Machine-learning estimates, not calculations

4H-SiC, Cu interstitial defect paired with a F interstitial defect (Cu_i–F_i); ML-HSE; E_b (energy cost of separating the pair) for (Cu_i-F_i)× from Cu_i• + F_i′: 0.92 eV
monoclinic HfO2 (space group P21/c), interstitial Hf next to interstitial vanadium (V, which isn't a vacancy); ML-predicted HSE (remark: shallow levels aren't counted); E(2+/3+) - E_VBM: 3.65 eV